Machine-learning estimates, not calculations

formula & symmetry & case & functional & remark & result \\
\hline
monoclinic ZrO2 & P21/c & magnesium atom occupying a zirconium site paired with sodium substituting for zirconium & ML-estimated HSE06 & shallow levels aren't counted & transition level below conduction band (-3/-5) 2.86 eV \\
monoclinic HfO2 & - & Cu_Hf substitutional defect directly beside Lu at a site normally held by Hf & estimated HSE06 & shallow levels aren't counted & distance of the +1/0 level below the conduction band 5.25 eV \\
wurtzite GaN & - & Cu_Ga-F_i pair & ML-HSE06 & shallow levels aren't counted & energy of the -2/-3 transition below the conduction band bottom 0.73 eV \\
3C-SiC & - & tungsten substituting for carbon next to a lithium interstitial & surrogate HSE06 & shallow levels aren't counted & energy of the +2/+1 transition below the conduction band bottom 0.3 eV \\